Approximate values from a learned model for possibly hypothetical materials.

compound & space group & functional & remark & result \\
\hline
MgTi4Pt5 & P4/mmm & ML-r²SCAN & - & formation energy -1.0 eV per atom \\
amorphous Si54La24Ca22 oxide & - & ML-r²SCAN with HSE06's shift & a learned potential made the glass; this method failed a lab check & predicted Tauc gap 6.4 eV \\